Surrogate-model predictions

According to ML-DFT-r2SCAN, tetragonal La2NiTa4Sn3 [P-4m2] has a predicted electronic band gap of 0.00 eV.
According to an ML model of a dielectric-dependent hybrid+SOC, SrSnO3/LaAl0.25Ga0.75O3 on PbSnO3(001) (remark: this method failed a lab check) has a conduction band lineup (LaAl0.25Ga0.75O3 measured from SrSnO3) of 1.79 eV.
According to ML-r2SCAN+rVV10, monoclinic Si3H6C3N8F6 [P21/c] has a hole mass of 5.8 m_0.
At the ML-r2SCAN+rVV10 with HSE06 band edges level, a film of Ni(111) on 4H-type SiC(10−10) shows an n-type SBH of 1.76 eV.
At the ML-DFT-r2SCAN level, SrRhAl4 [P4/nbm] shows a predicted electronic band gap of 0.00 eV.
At the ML-r2SCAN+rVV10 level, orthorhombic Ra2SrCl6 [Immm] shows a bulk modulus B of 33.1 GPa.
According to ML-DFT-r2SCAN, monoclinic Rb2Cd3F8 [C2/m] has a CBM effective mass of 0.57 m_0.
At the ML-r2SCAN+U level, SrPaCoSn2O7 [C2/c] shows a CBM effective mass of 9.8 m_0.